Estimates, from a fitted model

compound | ML-estimated band gap [eV]
hexagonal Ba0.5Zn0.09S0.5Se0.91 (P63mc) | 1.96
NaPS4Zn | 3.39
BaBi5NaO9 | 2.68
CaO10Ti3Y2 | 3.37
Sr3.92Ca0.08ZrN4 | 1.77
Ba3Hg4Lu4STe12 | 1.23
Na4S3Sr | 3.48
Cr0.92Bi0.08O3 | 1.33
CsDyGeS4 | 3.20
Cu2HgSn0.6Ge0.4S4 | 1.08
Ba4O21Se6V2 | 2.89
Nb0.85Ta0.15Cu3Se4 | 2.21
Be0.4Zn0.6O | 4.63
CaO15Si7 | 7.54
CdIr2Se4 | 1.02
Ge0.61Sn0.39S | 1.37
AlI3Se9 | 1.74
TeF5.92H0.08 (Pnma) | 6.62
K2Cr2Te5 (C2/c) | 0.29
BaMg3Zn2N4 | 2.24
K2Zn3Ge2S8 | 3.23
EuMg4Se9Si2 | 2.42
Ag2GaAl0.98Bi0.02Se4 (I-4) | 2.16
Br6PtRb2 | 1.81